Calculated results with some random noise added

A-La$_2$O$_3$, $\mathrm{Y_{La}}$-$\mathrm{Zr_{La}}$ complex by approximate HSE → binding energy for ($\mathrm{Y_{La}}$–$\mathrm{Zr_{La}}$)$^{+}$ from $\mathrm{Y_{La}}^{0}$ + $\mathrm{Zr_{La}}^{+}$ (> 0 is attractive) 0.25 eV
GaP, $\mathrm{V_{P}}$-$\mathrm{H_{i}}$ complex by approximate HSE (remark: v_P–H_i can rearrange into a lower defect; v_P can rearrange into a lower defect) → binding energy for neutral defects (> 0 is attractive) 3.24 eV
wurtzite GaN (space group P63mc), interstitial H next to interstitial N by approximate HSE → binding energy for ($\mathrm{H_{i}}$–$\mathrm{N_{i}}$)$^{0}$ from $\mathrm{H_{i}}^{+}$ + $\mathrm{N_{i}}^{-}$ (> 0 is attractive) 2.66 eV
polar orthorhombic HfO$_2$ (space group Pca2$_1$), $\mathrm{N_{O}}$-$\mathrm{N_{O}}$ complex by approximate HSE (remark: N_O–N_O(+4) may not be converged) → (3+/4+) CTL above the VBM 1.14 eV
HfZrO$_4$ (space group Pc), $\mathrm{W_{Hf}}$-$\mathrm{Y_{Hf}}$ complex, ordered alloy by approximate HSE → binding energy for ($\mathrm{W_{Hf}}$–$\mathrm{Y_{Hf}}$)$^{2-}$ from $\mathrm{W_{Hf}}^{-}$ + $\mathrm{Y_{Hf}}^{-}$ (> 0 is attractive) -0.2 eV
GaAs, $\mathrm{Mg_{Ga}}$-$\mathrm{Si_{As}}$ complex by approximate HSE → (2-/-) CTL above the VBM 0.44 eV
bixbyite In$_2$O$_3$ (space group Ia$\bar{3}$), $\mathrm{Ga_{In}}$-$\mathrm{O_{i}}$ complex by approximate HSE → (0/+) CTL above the VBM 1.62 eV
cuprite Cu$_2$O (space group Pn$\bar{3}$m), Ni hopping between interstitial positions, q=0 by approximate r²SCAN (remark: At the highest saddle the closed shell isn't the lowest electronic state) → migration energy (E$_m$) for three-dimensional transport 0.39 eV
cubic CaF$_2$, $\mathrm{Na_{Ca}}$-$\mathrm{O_{F}}$ complex by approximate HSE (remark: the host may rearrange around Na_Ca–O_F(0); the host may rearrange around O_F(+1)) → binding energy for ($\mathrm{Na_{Ca}}$–$\mathrm{O_{F}}$)$^{0}$ from $\mathrm{Na_{Ca}}^{-}$ + $\mathrm{O_{F}}^{+}$ (> 0 is attractive) 0.24 eV
wurtzite AlN (space group P63mc), Hf on Al's site next to a vacancy of N by approximate HSE → (-/0) CTL above the VBM 4.22 eV
GaSb (space group F-43m), P migration by the interstitial mechanism, zinc-blende, charge +1 by approximate r²SCAN → migration energy (E$_m$) for three-dimensional transport 0.69 eV
alpha-quartz SiO2 (space group P3221), Ge on Si's site next to N on O's site by approximate HSE → (-/0) CTL above the VBM 3.4 eV
hafnon (HfSiO$_4$), $\mathrm{F_{O}}$-$\mathrm{Ti_{Hf}}$ complex by approximate HSE → binding energy for ($\mathrm{F_{O}}$–$\mathrm{Ti_{Hf}}$)$^{-}$ from $\mathrm{F_{O}}^{0}$ + $\mathrm{Ti_{Hf}}^{-}$ (> 0 is attractive) 1.35 eV
InGaZnO$_4$ (space group P2/m), $\mathrm{Li_{Zn}}$-$\mathrm{V_{Ga}}$ complex, ordered alloy by approximate HSE (remark: the host may rearrange around Li_Zn–v_Ga(-1); Li_Zn–v_Ga(-3) can rearrange into a lower defect; Li_Zn–v_Ga can rearrange into a lower defect) → (3-/-) CTL above the VBM 2.02 eV
hexagonal BN (space group P6$_3$/mmc), vacancy-mediated S diffusion on the N sublattice, q=+2 by approximate r²SCAN (remark: The guest and the vacancy have formal charges of one sign, so they may repel, and be kept together only by the definition; At the highest saddle the closed shell isn't the lowest electronic state) → migration energy (E$_m$) for three-dimensional transport 5.02 eV
cubic Y$_2$O$_3$ (space group Ia$\bar{3}$), $\mathrm{Ca_{Y}}$-$\mathrm{Ca_{Y}}$ complex by approximate HSE → (2-/0) CTL above the VBM 1.3 eV
alpha-Al$_2$O$_3$, $\mathrm{Zn_{Al}}$-$\mathrm{Zr_{Al}}$ complex by approximate HSE → binding energy for neutral defects (> 0 is attractive) 5.88 eV
rutile GeO$_2$ (space group P4$_2$/mnm), vacancy-mediated N diffusion on the O sublattice, q=+1 by approximate r²SCAN → migration energy (E$_m$) for three-dimensional transport 2.69 eV
monoclinic Ga$_2$O$_3$, $\mathrm{Ca_{Ga}}$-$\mathrm{Sn_{Ga}}$ complex by approximate HSE → binding energy for ($\mathrm{Ca_{Ga}}$–$\mathrm{Sn_{Ga}}$)$^{+}$ from $\mathrm{Ca_{Ga}}^{0}$ + $\mathrm{Sn_{Ga}}^{+}$ (> 0 is attractive) 0.04 eV
beta-Si$_3$N$_4$, $\mathrm{O_{N}}$-$\mathrm{V_{N}}$ complex by approximate HSE → binding energy for Fermi level in the middle of the gap (> 0 is attractive) 1.59 eV
ZnO, Ag hopping between interstitial positions, q=+1 by approximate r²SCAN → migration barrier within the (0 0 1) plane 0.85 eV
zircon-type ZrSiO$_4$ (space group I4$_1$/amd), Hf hopping between interstitial positions, q=+4 by approximate r²SCAN → migration barrier along [0 0 1] 1.22 eV
Si, $\mathrm{B_{Si}}$-$\mathrm{Ga_{Si}}$ complex by approximate HSE → binding energy for Fermi level in the middle of the gap (> 0 is attractive) -0.12 eV
zinc-blende BAs (space group F$\bar{4}$3m), Be hopping between interstitial positions, q=+2 by approximate r²SCAN → migration energy (E$_m$) for three-dimensional transport 0.93 eV
monoclinic ZrO$_2$, $\mathrm{Mg_{Zr}}$-$\mathrm{Mg_{Zr}}$ complex by approximate HSE (remark: the host may rearrange around Mg_Zr–Mg_Zr(-1)) → binding energy for ($\mathrm{Mg_{Zr}}$–$\mathrm{Mg_{Zr}}$)$^{-}$ from $\mathrm{Mg_{Zr}}^{-}$ + $\mathrm{Mg_{Zr}}^{0}$ (> 0 is attractive) 1.12 eV
4H-SiC (space group P6$_3$mc), $\mathrm{Ti_{Si}}$-$\mathrm{V_{Si}}$ complex by approximate HSE (remark: Ti_Si–v_Si(-1) can rearrange into a lower defect; Ti_Si–v_Si can rearrange into a lower defect; v_Si can rearrange into a lower defect) → binding energy for ($\mathrm{Ti_{Si}}$–$\mathrm{V_{Si}}$)$^{-}$ from $\mathrm{Ti_{Si}}^{0}$ + $\mathrm{V_{Si}}^{-}$ (> 0 is attractive) 0.28 eV
MgO, $\mathrm{Ga_{Mg}}$-$\mathrm{Ti_{Mg}}$ complex by approximate HSE → binding energy for ($\mathrm{Ga_{Mg}}$–$\mathrm{Ti_{Mg}}$)$^{+}$ from $\mathrm{Ga_{Mg}}^{+}$ + $\mathrm{Ti_{Mg}}^{0}$ (> 0 is attractive) 0.02 eV
zinc-blende SiGe, $\mathrm{As_{Si}}$-$\mathrm{Ga_{Si}}$ complex, ordered alloy by approximate HSE (remark: As_Si–Ga_Si(0) can rearrange into a lower defect) → binding energy for neutral defects (> 0 is attractive) 1.12 eV